Neural-network predictions for possibly hypothetical materials (not first-principles results)

Pt3Zn on AlGaSb2(001)
functional: ML-r2SCAN
specific interfacial energy: -0.74 J/m²

ScSi/O-terminated diamond(100) metal-semiconductor junction
functional: ML-r2SCAN
specific interfacial energy: -5.05 J/m²

GdB2/AlP(001) metal-semiconductor junction
functional: ML-r2SCAN
specific interfacial energy: 0.39 J/m²

Au on GaN(10-10)
functional: ML-r2SCAN
specific interfacial energy: 1.50 J/m²

Ni/Ga2AsSb(001) metal-semiconductor junction
functional: ML-r2SCAN
specific interfacial energy: 0.63 J/m²

Nb3Au/GaAs(110) metal-semiconductor junction
functional: ML-r2SCAN
specific interfacial energy: 0.71 J/m²

YIn on GaAs(001)
functional: ML-r2SCAN
specific interfacial energy: -1.06 J/m²

TiNi2Ga/In2AsP(001) metal-semiconductor junction
functional: ML-r2SCAN
specific interfacial energy: 0.43 J/m²

CaSi/AlN(000-1) metal-semiconductor junction
functional: ML-r2SCAN
specific interfacial energy: 1.65 J/m²

ErPt3/Si(111) metal-semiconductor junction
functional: ML-r2SCAN
specific interfacial energy: -0.27 J/m²

LaSe/InP(100) metal-semiconductor junction
functional: ML-r2SCAN
specific interfacial energy: 0.18 J/m²

GdB2/ZnTe(001) metal-semiconductor junction
functional: ML-r2SCAN
specific interfacial energy: 0.11 J/m²

La3In on 4H-SiC(000-1)
functional: ML-r2SCAN
specific interfacial energy: 1.14 J/m²

TiP/β-Ga2O3(100) metal-semiconductor junction
functional: ML-r2SCAN
specific interfacial energy: -0.83 J/m²

Hf2Pd on In2AsP(110)
functional: ML-r2SCAN
specific interfacial energy: -0.04 J/m²

W2B/AlGaSb2(001) metal-semiconductor junction
functional: ML-r2SCAN
specific interfacial energy: 1.82 J/m²